Note: every value here is a machine-learned estimate of the named method's result; none was calculated or measured. Some random noise has been added.

For a single Cl interstitial at the interface that Si(100) forms with ScPd2Ga (relaxed from COD 1523491) (remark: an idealized interface), the ML-predicted DFT-r2SCAN dopant segregation energy is -2.7 eV.
Note on the Bi-on-Si substitution located at the Si(100)/ScCu boundary (remark: an idealized interface): segregation energy (minimum dopant energy over interface sites minus its energy within the semiconductor) with ML-predicted DFT-r2SCAN is -0.89 eV.
In the case of P on the Si sublattice located at the Si(111)/Re (hcp) boundary (remark: an idealized interface), the dopant segregation energy (positive if the dopant prefers the semiconductor interior to every interface site) from ML-predicted DFT-r2SCAN is -0.88 eV.
With the ML-predicted DFT-r2SCAN functional, the segregation energy for an extra Mn atom between lattice sites placed at the LaGa2-on-Ge(100) interface (remark: an idealized interface) works out to -2.1 eV.
The ML-predicted DFT-r2SCAN functional places the segregation energy (best interface site versus semiconductor bulk, negative values favour pile-up) for a single Pd interstitial at the interface of Ge(100) with an overlayer of VRh3 (remark: an idealized interface) at about -1.9 eV.
With exchange and correlation described by ML-predicted DFT-r2SCAN, the segregation energy for the Sc3Si5 (AlB2 type with ordered vacancies)/Si(100) heterointerface hosting a single In atom replacing Si (remark: an idealized interface) is -1.2 eV.
For reference, the ML-predicted DFT-r2SCAN segregation energy (dopant energy at the best interface site minus that inside the semiconductor) for a single W interstitial at the interface of Ge(100) with an overlayer of Mo3Si (remark: an idealized interface) is -3.48 eV.
For substitutional In sitting between the ReSi film and the Si(111) surface (remark: an idealized interface), we find the ML-predicted DFT-r2SCAN segregation energy (energy change on moving the dopant from inside the semiconductor to its most stable interface site) to be -1.2 eV.
We report the ML-predicted DFT-r2SCAN best-site segregation energy (interface minus semiconductor interior) for an extra Ti atom between lattice sites at the interface of Nb on Si(110) (remark: an idealized interface) as -1.87 eV.
The segregation energy per atom (most stable interface position minus a position inside the semiconductor) obtained with ML-predicted DFT-r2SCAN for Zn at an interstitial site at the Si(100) face beneath a layer of HfRh (relaxed from COD 1522742) (remark: an idealized interface) is -1.6 eV.
The ML-predicted DFT-r2SCAN result for the interfacial segregation energy (energy at the preferred interface site, taking the semiconductor interior as zero) of an interface between ScRu (relaxed from COD 1523180) and Ge(100) containing substitutional Ga on the Ge site (remark: an idealized interface) is about -0.9 eV.
ML-predicted DFT-r2SCAN minimum segregation energy (interface minus semiconductor interior, at the most favourable site) for a single Zn interstitial at the SiGe(100) face beneath a layer of Hf5Ge3 (remark: an idealized interface): about -2.41 eV.
ML-predicted DFT-r2SCAN | one N atom in place of a host Si atom placed at the Ti3Ir-on-Si(110) interface (remark: an idealized interface) | best-site segregation energy | -1.9 eV
The ML-predicted DFT-r2SCAN functional places the interface segregation energy (lowest-energy interface site minus semiconductor bulk site) for the Al interstitial at an interface site in the PdSi (MnP type)/Si(110) stack (remark: an idealized interface) at about -2.2 eV.
Here the solute segregation energy (energy with the dopant at its preferred interface site less that with it in the semiconductor) for one Zr atom in an interstitial position at the buried interface of Yb-covered Ge(110) (remark: an idealized interface) is given by ML-predicted DFT-r2SCAN as -1.9 eV.
The ML-predicted DFT-r2SCAN value of the segregation energy per atom (most stable interface position minus a position inside the semiconductor) for the Be-on-Si substitution at the interface that Si(111) forms with Sc5Si3 (remark: an idealized interface) is -1.4 eV.
The ML-predicted DFT-r2SCAN number for the interfacial dopant segregation energy of one Pd atom in an interstitial position at the buried interface of NbCo2Ga (relaxed from COD 1524143)-covered Si(100) (remark: an idealized interface) is -1.4 eV.
